ML-r2SCAN+rVV10 with HSE06 band edges predicts that P63/mmc Ru(0001) on I4/mcm SrS2(100) (remark: this method failed a lab check) has a barrier height Φ_Bn of 1.74 eV.
ML-r2SCAN+rVV10 with HSE06 band edges predicts that a tetragonal NbAs(001) contact on tetragonal LaOF(101) (remark: this method failed a lab check) has a barrier height Φ_Bn of 2.37 eV.
ML-r2SCAN+rVV10 with HSE06 band edges gives a CrB-type TaB(111) contact on tetragonal BaTiO3(100) (remark: this method failed a lab check) a barrier height Φ_Bn of 0.29 eV.
ML-r2SCAN+rVV10 with HSE06 band edges gives a fcc Au(111) contact on rhombohedral ZrCl2(0001) (remark: this method failed a lab check) a barrier height Φ_Bn of 1.17 eV.
ML-r2SCAN+rVV10 with HSE06 band edges predicts that a tetragonal MoO2(100) contact on chalcopyrite CuBS2(110) (remark: this method failed a lab check) has a barrier height Φ_Bn of 2.03 eV.
ML-r2SCAN+rVV10 with HSE06 band edges predicts that a L10 NbIr(110) contact on monoclinic Al2O3(100) (remark: this method failed a lab check) has a barrier height Φ_Bn of 1.98 eV.
ML-r2SCAN+rVV10 with HSE06 band edges gives a cubic V3Sn(110) contact on cubic GaSb(110) (remark: this method failed a lab check) a barrier height Φ_Bn of 0.47 eV.
ML-r2SCAN+rVV10 with HSE06 band edges gives a cubic YMg(110) contact on monoclinic Te2O5(001) (remark: this method failed a lab check) a barrier height Φ_Bn of 0.37 eV.
ML-r2SCAN+rVV10 with HSE06 band edges predicts that a tetragonal WB(001) contact on cubic CsBr(110) (remark: this method failed a lab check) has a barrier height Φ_Bn of 2.58 eV.
ML-r2SCAN+rVV10 with HSE06 band edges predicts that an orthorhombic AuSn4(110) contact on cubic NaBr(100) (remark: this method failed a lab check) has a barrier height Φ_Bn of 2.40 eV.
ML-r2SCAN+rVV10 with HSE06 band edges predicts that P-3m1 Sc2C(01-11) on Pm-3m LaAlO3(110) (remark: this method failed a lab check) has a barrier height Φ_Bn of 0.34 eV.
ML-r2SCAN+rVV10 with HSE06 band edges predicts that a cubic LaMg2(100) contact on cubic InP(110) (remark: this method failed a lab check) has a barrier height Φ_Bn of 0.30 eV.
ML-r2SCAN+rVV10 with HSE06 band edges predicts that a bcc K(111) contact on cubic MnO(100) (remark: this method failed a lab check) has a barrier height Φ_Bn of 0.50 eV.
ML-r2SCAN+rVV10 with HSE06 band edges predicts that a hexagonal VB2(10-11) contact on cubic Rb2O(110) (remark: this method failed a lab check) has a barrier height Φ_Bn of 0.87 eV.
ML-r2SCAN+rVV10 with HSE06 band edges gives a cubic TiIr3(100) contact on hexagonal CuAlO2(10-10) (remark: this method failed a lab check) a barrier height Φ_Bn of 1.67 eV.
ML-r2SCAN+rVV10 with HSE06 band edges predicts that a rhombohedral Bi4Se3(0001) contact on trirutile ZnSb2O6(100) (remark: this method failed a lab check) has a barrier height Φ_Bn of -0.25 eV.
ML-r2SCAN+rVV10 with HSE06 band edges predicts that a hexagonal TaB2(10-12) contact on orthorhombic BaTiO3(010), lattice match 3 (remark: this method failed a lab check) has a barrier height Φ_Bn of 0.19 eV.
ML-r2SCAN+rVV10 with HSE06 band edges predicts that a L21 Co2FeAl(100) contact on tetragonal Ba2PbO4(001) (remark: this method failed a lab check) has a barrier height Φ_Bn of -0.21 eV.
ML-r2SCAN+rVV10 with HSE06 band edges gives Fm-3m ThGe(100) on Pna21 BeSiN2(010) (remark: this method failed a lab check) a barrier height Φ_Bn of 3.46 eV.
ML-r2SCAN+rVV10 with HSE06 band edges gives P6/mmm LaCu2(0001) on P21/c Bi2O3(010) (remark: this method failed a lab check) a barrier height Φ_Bn of 0.71 eV.
ML-r2SCAN+rVV10 with HSE06 band edges predicts that a β-Ta2N(10-10) contact on tetragonal WO3(001) (remark: this method failed a lab check) has a barrier height Φ_Bn of -0.92 eV.
ML-r2SCAN+rVV10 with HSE06 band edges predicts that Pnma PtSi(101) on C2/c SrAl4O7(100) (remark: this method failed a lab check) has a barrier height Φ_Bn of 2.41 eV.
ML-r2SCAN+rVV10 with HSE06 band edges predicts that a tetragonal WSi2(001) contact on orthorhombic SiS2(010) (remark: this method failed a lab check) has a barrier height Φ_Bn of 1.38 eV.
ML-r2SCAN+rVV10 with HSE06 band edges predicts that P63/mmc Ti2GaC(0001) on Immm Sr2PdO3(001) (remark: this method failed a lab check) has a barrier height Φ_Bn of 0.59 eV.